These calculated values have been blurred a little, so none is exact

wurtzite AlN, complex formed by beryllium incorporated on the aluminum sublattice and scandium incorporated on the aluminum sublattice by approximate HSE06 hybrid DFT -> transition level above valence band (+1/0) -0.04 eV